Estimated by a model fitted to DFT

ML-estimated r2SCAN+rVV10 predicts that Cmce Ga(111) on Pnma PtGe(001) has a work of separation of 1.9 J/m².

ML-estimated r2SCAN+rVV10 predicts that tetragonal CuAlS<sub>2</sub>(110) on rhombohedral Tl<sub>2</sub>O(0001) has a work of separation of 0.3 J/m².

ML-estimated r2SCAN+rVV10 gives P63/mmc Nb4AlC3(0001) on R-3m BaTiF6(11-20) (remark: this method failed a lab check: work of separation) a work of separation of 0.6 J/m².

ML-estimated r2SCAN+rVV10 predicts that cubic ZnGa<sub>2</sub>O<sub>4</sub>(100) on orthorhombic Sr<sub>2</sub>In<sub>2</sub>O<sub>5</sub>(100) has a work of separation of 3.5 J/m².

ML-estimated r2SCAN+rVV10 gives ζ-Fe2N-type W<sub>2</sub>C(010) on hexagonal Ti<sub>2</sub>InN(0001) a work of separation of 5.3 J/m².

ML-estimated r2SCAN+rVV10 gives I4/mmm WSi2(001) on Fm-3m Au(110) a work of separation of 2.8 J/m².

ML-estimated r2SCAN+rVV10 gives hexagonal CdSe(10-10) on rhombohedral RbSmS<sub>2</sub>(0001) a work of separation of 0.3 J/m².

ML-estimated r2SCAN+rVV10 gives tetragonal CuInSe<sub>2</sub>(110) on rhombohedral NaInSe<sub>2</sub>(01-12) a work of separation of 0.4 J/m².

ML-estimated r2SCAN+rVV10 predicts that CrB-type TaB(111) on rhombohedral SrSn<sub>2</sub>As<sub>2</sub>(0001) has a work of separation of 1.5 J/m².

ML-estimated r2SCAN+rVV10 predicts that tetragonal Ca<sub>4</sub>Sb<sub>2</sub>O(001) on tetragonal BaS<sub>3</sub>(001) has a work of separation of 0.8 J/m².

ML-estimated r2SCAN+rVV10 predicts that hexagonal GaN(10-10) on cubic HfO<sub>2</sub>(111) has a work of separation of 1.7 J/m².

ML-estimated r2SCAN+rVV10 gives cubic ZrC(100) on hexagonal ZrB<sub>2</sub>(10-11) a work of separation of 2.7 J/m².

ML-estimated r2SCAN+rVV10 predicts that I4/mcm Co2B(101) on P4mm BaTiO3(100) (remark: this method failed a lab check: work of separation) has a work of separation of 1.8 J/m².

ML-estimated r2SCAN+rVV10 predicts that R-3m Bi4Se3(0001) on Pmn21 TaIrTe4(001) has a work of separation of 0.3 J/m².

ML-estimated r2SCAN+rVV10 gives trigonal TiSe<sub>2</sub>(0001) on cubic TaIr<sub>3</sub>(111) a work of separation of 1.6 J/m².

ML-estimated r2SCAN+rVV10 predicts that P63/mmc Re(10-10) on I-4m2 KGa3(112) (remark: this method failed a lab check: work of separation) has a work of separation of 2.8 J/m².

ML-estimated r2SCAN+rVV10 predicts that hexagonal WS<sub>2</sub>(0001) on trigonal HfSe<sub>2</sub>(0001) has a work of separation of 0.3 J/m².

ML-estimated r2SCAN+rVV10 gives I4/mmm In(101) on Cmcm CaTi2O4(001) a work of separation of 1.2 J/m².

ML-estimated r2SCAN+rVV10 predicts that R-3m KSmS2(10-14) on P21/c NdSe2(100) has a work of separation of 1 J/m².

ML-estimated r2SCAN+rVV10 gives hexagonal V<sub>2</sub>AlC(0001) on trigonal ZrSe<sub>2</sub>(0001) (remark: this method failed a lab check: work of separation) a work of separation of 2 J/m².

ML-estimated r2SCAN+rVV10 predicts that hexagonal Pt<sub>2</sub>B(0001) on hexagonal WN(0001) has a work of separation of 5.3 J/m².

ML-estimated r2SCAN+rVV10 predicts that rhombohedral Sb(0001) on tetragonal FePt(001) has a work of separation of 2.3 J/m².

ML-estimated r2SCAN+rVV10 gives cubic Si(111) on trigonal SnS<sub>2</sub>(0001) a work of separation of 1.3 J/m².

ML-estimated r2SCAN+rVV10 gives hexagonal WC(11-20) on monoclinic HgCdO<sub>2</sub>(11-1) (remark: this method failed a lab check: work of separation) a work of separation of 3 J/m².